Machine-learning estimates, not calculations

Crystal & Space group & Case & Method & Remark & Result \\
\hline
diamond-cubic Si & - & Nb$_\text{i}$ migration, q=+1 & estimated r²SCAN & - & migration barrier 2.02 eV \\
4H-SiC & - & N incorporated on the Si sublattice complexed with Mg incorporated on the Si sublattice & ML-estimated HSE06 & - & binding energy of the complex (Mg$_\text{Si}$ (q = -2) + N$_\text{Si}$ (q = 0) ⇌ (Mg$_\text{Si}$–N$_\text{Si}$) (q = -2), energy cost of separating the pair) 0.66 eV \\
hafnon (HfSiO$_{4}$) & - & H interstitial complexed with Ag incorporated on the Si sublattice & ML-HSE06 & shallow levels aren't counted & transition level ε(-/0) measured from the VBM 1.77 eV \\
HfO2 & Pca21 & B on Hf's site next to a vacancy of Hf & ML-estimated HSE06 & shallow levels aren't counted & transition level ε(-/0) measured from the VBM 1.35 eV \\